These calculated values have been blurred a little, so none is exact

wurtzite GaN (P63mc), S_N-V_Ga complex | approximate HSE06 (remark: S_N–v_Ga can rearrange into a lower defect) | pair binding energy for a Fermi level at mid-gap 2.3 eV
monoclinic HfO2, interstitial O directly beside Si substituting for Hf | approximate HSE06 (remark: some electrons of Si_Hf–O_i(-4) may be the host's own; Si_Hf–O_i(-4) may not be converged; some electrons of Si_Hf(-2) may be the host's own) | binding energy with the Fermi level at the conduction band's bottom 0.16 eV
4H-SiC, Si vacancy | approximate HSE06 (remark: v_Si can rearrange into a lower defect) | -2/-3 level relative to the VBM 2.49 eV
α-quartz SiO2, As occupying one Si site and the O interstitial on neighbouring sites | approximate HSE06 (remark: the host may rearrange around As_Si–O_i(-3); As_Si–O_i(-3) may not be converged) | reaction energy gain for As_Si(-1) + O_i(-2) → As_Si–O_i(-3) -1.08 eV